# Properties predicted by machine learning

crystal & space group & method & remark & predicted onset above band gap [eV] \\
\hline
Ba$_3$Tl$_4$O$_9$ & R3, No. 146 & ML-r2SCAN shifted to the HSE06 gap & - & 0.551 \\
Mn3NbSn4F18 & P-1 & ML-r2SCAN+U shifted to the HSE06 gap & - & 0.111 \\
O$_9$H$_{27}$Ge$_4$ & R$\bar{3}$, No. 148 & ML-r2SCAN+rVV10 shifted to the HSE06 gap & - & 0.121 \\
K$_2$NaAgS$_2$ & P6$_3$mc, No. 186 & ML-r2SCAN+rVV10 shifted to the HSE06 gap & - & 0.050 \\
Na2MnSnBr6 & R3 & ML-r2SCAN+U+rVV10 shifted to the HSE06 gap & - & 0.100 \\
Nd$_3$NiAlSe$_7$ & P6$_3$, No. 173 & ML-r2SCAN shifted to the HSE06 gap & 4f levels left out & 0.117 \\
Tl$_3$SeBr$_7$ & P3m1, No. 156 & ML-r2SCAN+U+rVV10 shifted to the HSE06 gap & - & 0.178 \\
BaCu$_2$SnTe$_4$ & Ama2, No. 40 & ML-r2SCAN+rVV10 shifted to the HSE06 gap & - & 0.288 \\
Zn$_2$MnPaO$_6$ & P1, No. 1 & ML-r2SCAN+U shifted to the HSE06 gap & - & 0.182 \\
CuFeO(VO4) & Pnma & ML-r2SCAN+U shifted to the HSE06 gap & - & 0.081 \\
Si$_2$O$_3$(OH)$_2$ & C2, No. 5 & ML-r2SCAN+rVV10 shifted to the HSE06 gap & - & 0.681 \\
RbTlMn$_2$Br$_6$ & C2/c, No. 15 & ML-r2SCAN+U+rVV10 shifted to the HSE06 gap & - & 0.082 \\
InAl$_2$BiSb$_2$ & Imm2, No. 44 & ML-r2SCAN+rVV10 shifted to the HSE06 gap & - & 0.110 \\
C$_{14}$H$_{11}$ScN$_2$O$_{11}$ & P$\bar{1}$, No. 2 & ML-r2SCAN+rVV10 shifted to the HSE06 gap & - & 0.065 \\
Cs4RbPu3O12 & P-1 & ML-r2SCAN shifted to the HSE06 gap & - & 0.108 \\
MgMoH$_6$ & R$\bar{3}$, No. 148 & ML-r2SCAN+U shifted to the HSE06 gap & - & 0.294 \\
C5H5BBrNO2 & P21/c & ML-r2SCAN+rVV10 shifted to the HSE06 gap & - & 0.069 \\
K$_2$PdWS$_4$ & Fddd, No. 70 & ML-r2SCAN+rVV10 shifted to the HSE06 gap & - & 0.178 \\
CoH2Cl2 & C2/m & ML-r2SCAN+U+rVV10 shifted to the HSE06 gap & - & 0.329 \\
Pb3Si2B6O16 & P-1 & ML-r2SCAN shifted to the HSE06 gap & - & 0.210 \\
RbTlPb2Cl6 & R3 & ML-r2SCAN+rVV10 shifted to the HSE06 gap & - & 0.087 \\
Ca$_2$ZnBiSb & C2/m, No. 12 & ML-r2SCAN shifted to the HSE06 gap + spin-orbit coupling & - & 0.285 \\
Mn3BiI3 & Pm-3m & ML-r2SCAN+rVV10 shifted to the HSE06 gap & - & 0.424 \\
KNaReH$_9$ & Pnma, No. 62 & ML-r2SCAN shifted to the HSE06 gap & - & 0.138 \\